Rough figures, taken from calculations and perturbed at random.

The approximate r²SCAN pair binding energy (Al(Zr) (q = -1) + V(O) (q = 0) ⇌ (Al(Zr)-V(O)) (q = -1), positive if bound) for the V(O)-Al(Zr) complex in Hf1 O4 Zr1 (Pc, ordered alloy) is about 0.80 eV.
The pair binding energy (C(O) (q = +4) + V(O) (q = +2) ⇌ (C(O)-V(O)) (q = +6), positive if bound) that approximate HSE06 assigns to the V(O)-C(O) complex in monoclinic Ga2O3 (remark: C_O–v_O(+6) may not be converged; the host may rearrange around C_O–v_O(+6)) is -2.08 eV.
In approximate HSE06, the pair binding energy (Sn(Si) (q = 0) + V(O) (q = 0) ⇌ (Sn(Si)-V(O)) (q = 0), positive if bound) associated with the V(O)-Sn(Si) complex in α-quartz SiO2 (P3221) is 1.90 eV.
For the V(O)-Ti(Mg) complex in Mg1 O1 (Fm-3m), the pair binding energy (Ti(Mg) (q = 0) + V(O) (q = 0) ⇌ (Ti(Mg)-V(O)) (q = 0), positive if bound) expected from approximate r²SCAN is 0.5 eV.
Approximate HSE06 pair binding energy (Fermi energy at mid-gap, positive if bound) for the H(i)-Sb(Ge) complex in rutile GeO2: about -0.61 eV.
The approximate r²SCAN result for the pair binding energy (Cl(S) (q = +1) + V(S) (q = 0) ⇌ (Cl(S)-V(S)) (q = +1), positive if bound) of the V(S)-Cl(S) complex in 2H-MoS2 (remark: Cl_S–v_S(+1) has its parts in two layers) is about -0.1 eV.
Property: pair binding energy (S(O) (q = 0) + V(Si) (q = 0) ⇌ (S(O)-V(Si)) (q = 0), positive if bound); system: the V(Si)-S(O) complex in α-quartz SiO2; approximate HSE06 value: about 7.4 eV.
